Estimated by a model fitted to DFT

FeAs2(010) covered by Pb(100) was studied in estimated r2SCAN+rVV10 (remark: this method failed a lab check: work of separation), where its ideal work of separation equals 0.96 J m⁻².
Within estimated r2SCAN+rVV10, Al(001) on top of orthorhombic perovskite-type LaInO3(100) (remark: this method failed a lab check: a work of adhesion's change between two substrates) is found to have an ideal work of separation of 1.87 J m⁻².
Fm-3m Rh(100) on I-4 ZnGa2Te4(100) was studied in estimated r2SCAN+rVV10 (remark: this method failed a lab check: work of separation), where its ideal work of separation equals 2.32 J m⁻².
Within estimated r2SCAN+rVV10, ThN(100) covered by FeB(210) is found to have an ideal work of separation of 2.45 J m⁻².
Within estimated r2SCAN+rVV10, P63/mmc Hf3Al3C5(0001) on I4/mmm Na2HgO2(001) (remark: this method failed a lab check: work of separation) is found to have an ideal work of separation of 2.81 J m⁻².
Within estimated r2SCAN+rVV10, P63/mmc Hf(0001) on P-3m1 HfTe2(0001) is found to have an ideal work of separation of 1.56 J m⁻².
Pm-3m ZrIr3(111) on Pmn21 WTe2(001) was studied in estimated r2SCAN+rVV10, where its ideal work of separation equals 1.49 J m⁻².
K(110) on top of Mo-terminated cubic perovskite-type SrMoO3(001) was studied in estimated r2SCAN+rVV10 (remark: this method has passed no lab check, and failed one on pairs that react), where its ideal work of separation equals 0.79 J m⁻².
P63/mmc Zr3Al3C5(0001) on P41212 Ti5Si4(100) was studied in estimated r2SCAN+rVV10, where its ideal work of separation equals 2.64 J m⁻².
SiSe2(110) covered by MgPd(110) was studied in estimated r2SCAN+rVV10 (remark: this method failed a lab check: work of separation), where its ideal work of separation equals 0.46 J m⁻².
TiGe2(010) covered by VB2(10-12) was studied in estimated r2SCAN+rVV10, where its ideal work of separation equals 3.12 J m⁻².
Within estimated r2SCAN+rVV10, Y(0001) on top of spinel-type MgGa2O4(001) (remark: this method failed a lab check: a work of adhesion's change between two substrates) is found to have an ideal work of separation of 2.06 J m⁻².
Within estimated r2SCAN+rVV10, P63mc CuI(10-10) on Fm-3m MgS(100) is found to have an ideal work of separation of 0.38 J m⁻².
R-3c Ti2O3(0001) on Fm-3m Cu(100) was studied in estimated r2SCAN+rVV10, where its ideal work of separation equals 2.01 J m⁻².
Within estimated r2SCAN+rVV10, Mg(0001) on TiSi-ended Ti5Si3(0001) (Mn5Si3 structure) (remark: this method has passed no lab check, and failed one on pairs that react) is found to have an ideal work of separation of 1.81 J m⁻².
R-3m KDyS2(0001) on I4/mmm Rb2HgO2(001) was studied in estimated r2SCAN+rVV10, where its ideal work of separation equals 0.5 J m⁻².
Within estimated r2SCAN+rVV10, P63/mmc Ti2InN(0001) on Pm-3m RbHgF3(110) (remark: this method failed a lab check: work of separation) is found to have an ideal work of separation of 4.35 J m⁻².
Cu3TaS4(100) covered by Y2BiO2(001) was studied in estimated r2SCAN+rVV10 (remark: this method failed a lab check: work of separation), where its ideal work of separation equals 1.96 J m⁻².
Within estimated r2SCAN+rVV10, NaI(100) covered by SrO(100) is found to have an ideal work of separation of 0.34 J m⁻².
Within estimated r2SCAN+rVV10, Fe4N(111) covered by ScPt3(111) is found to have an ideal work of separation of 4.52 J m⁻².
Within estimated r2SCAN+rVV10, F-43m CdS(110) on I-42d CuGaSe2(101) is found to have an ideal work of separation of 0.54 J m⁻².
Within estimated r2SCAN+rVV10, ScAl3(111) covered by Na(100) is found to have an ideal work of separation of 0.85 J m⁻².
Within estimated r2SCAN+rVV10, Cr3C2(001) covered by YAg(100) is found to have an ideal work of separation of 3.5 J m⁻².
Ta(110) on KMgF3(110) (cubic perovskite structure) was studied in estimated r2SCAN+rVV10 (remark: this method failed a lab check: a work of adhesion's change between two substrates), where its ideal work of separation equals 0.79 J m⁻².